These calculated values have been blurred a little, so none is exact

We ran approximate hybrid DFT (HSE06) on a defect pair of Si-site Ga and a Si vacancy in 4H-silicon carbide (remark: Ga_Si–v_Si(0) can rearrange into a lower defect; Ga_Si–v_Si(-1) can rearrange into a lower defect; Ga_Si–v_Si can rearrange into a lower defect) and found that its E(-1/0) - E_VBM is 0.62 eV.
We ran approximate hybrid DFT (HSE06) on Sc on Ce's site next to a vacancy of O in ceria (CeO2) (Fm-3m) and found that its binding energy (energy released on pairing) for E_F = E_v + E_g/2 is 0.95 eV.
When a defect pair of Hf-site La and O-site S in monoclinic hafnium oxide is calculated with approximate hybrid DFT (HSE06) (remark: a level of La_Hf–S_O may be missing), the binding energy (energy released on pairing) for (La_Hf-S_O)• from La_Hf′ + S_O•• is 1.02 eV.
When Pt on Si's site next to Sb on Si's site in diamond cubic Si (Fd-3m) is calculated with approximate hybrid DFT (HSE06), the binding energy (energy released on pairing) for (Pt_Si-Sb_Si)′ from Pt_Si′ + Sb_Si• + e⁻ is 0.6 eV.
We ran approximate hybrid DFT (HSE06) on a tellurium divacancy in zinc-blende cadmium telluride and found that its binding energy (energy released on pairing) for E_F = E_v + E_g/2 is -0.3 eV.
When Hf on Al's site next to Hf on Al's site in θ-Al2O3 (C2/m) is calculated with approximate hybrid DFT (HSE06), the binding energy (energy released on pairing) for neutral pair from neutral constituents is 1.04 eV.
When a defect pair of Hf-site La and Hf-site Ti in HZO (HfZrO₄) (Pc) (alloy in an ordered configuration) is calculated with approximate hybrid DFT (HSE06), the E(-2/-1) - E_VBM is 3.87 eV.
When a defect pair of In-site Mo and In-site Si in bixbyite indium oxide is calculated with approximate hybrid DFT (HSE06), the binding energy (energy released on pairing) for (Mo_In-Si_In)•••• from Mo_In••• + Si_In• is -0.62 eV.